Values estimated by a neural network for real and hypothetical materials (not simulated directly)

Crystal  Space group  Method  Remark  Result
P(010) [Cmce]/Ag<sub>2</sub>SiS<sub>3</sub>(001) [P2<sub>1</sub>/c]  -  ML-r2SCAN+rVV10 with HSE06 band edges  -  VBO (P relative to Ag<sub>2</sub>SiS<sub>3</sub>) 1.10 eV
amorphous Pb37B32As31 oxide  -  ML-r2SCAN+rVV10  a learned potential made the glass  energy of formation ΔE<sub>f</sub> -1.83 eV/atom
amorphous Ti/Si-doped Y<sub>2</sub>O<sub>3</sub> (14 cation % Ti and 8 cation % Si)  -  ML-HSE  a learned potential made the glass  predicted band gap E<sub>g</sub> including band-tail states 4.66 eV
Sc2P3N7  P-421m  ML-r²SCAN  -  hole effective mass 1.94 m0